Estimates from a network trained on simulations for possibly hypothetical materials (not first-principles results):

[ML-r2SCAN+rVV10] MoFe3AlAs4 [Ama2]: formation energy = -0.2 eV per atom